These calculated values have been blurred a little, so none is exact

When a nearest-neighbor Mg_Hf–C_O pair in monoclinic hafnia is calculated with approximate HSE06, the binding energy of the complex for (C_O–Mg_Hf)^+2 formed from C_O^+4 + Mg_Hf^-2 (positive means attraction) is 3.69 eV.
We ran approximate HSE06 on hafnium interstitial migration in aluminum oxide (Al2O3) (C2/m, #12) (θ-phase, q=+4) (remark: The lowest form distorts the whole of the smaller supercell, so paths through it had only the larger one's lighter search; In r2SCAN a form with the displaced host atom further from the guest, or the host further rearranged, lies up to 0.3 eV below the lowest compact form) and found that its energy barrier for migration along [0 1 0] is 2.43 eV.
When a nearest-neighbor Ga_i–Fe_Ga pair in gallium(III) nitride (GaN) is calculated with approximate HSE06 (remark: Fe_Ga–Ga_i(+2) has rearranged away from the named sites), the binding energy of the complex for (Fe_Ga–Ga_i)^+2 formed from Fe_Ga^0 + Ga_i^+2 (positive means attraction) is 3.08 eV.